{"compound": "In0.625Al0.0625Ga0.3125P/Zn0.4375Cd0.1875Mg0.375S on GaAs(110)", "method": "ML-HSE06 + SOC", "remark": "this method failed a lab check", "valence band lineup (first layer measured from the second layer) [eV]": 1.43}
{"compound": "amorphous Zn₀.₈₁B₀.₁₉O₀.₅₄₈N₀.₃₆₅", "method": "ML-r²SCAN+rVV10", "remark": "a learned potential made the glass", "Young's modulus of elasticity [GPa]": 92}
{"compound": "Ti3NbO4", "space_group": "Pm-3m", "method": "ML-r²SCAN", "plasma frequency ω_p [eV]": 5.71}
{"compound": "lithium vanadium oxide Li₃VO₄", "space_group": "C2/c, No. 15", "system": "neutral O vacancy defect (Va_O), under oxygen-rich conditions", "method": "ML-r²SCAN", "energy of formation [eV]": 5.12}